Surrogate-model predictions for possibly hypothetical materials

Zr2CoSn intermetallic [I4/mmm, no. 139], (112)-oriented surface
functional: ML-r2SCAN
work function Φ: 4.02 eV

zinc sulfide ZnS [P63mc, no. 186], Li replacing Zn
functional: ML-HSE06
remark: further charges may be stable
(0/-1) CTL above the VBM: 0.20 eV

Li2Ir2Zn3Mn intermetallic [Pn-3m, no. 224], (111)-oriented surface
functional: ML-r2SCAN
DFT-r2SCAN adsorption energy of atomic hydrogen: -0.73 eV

amorphous Te50As28Ge22
functional: an ML model of a learned potential
density (d): 5.17 g/cc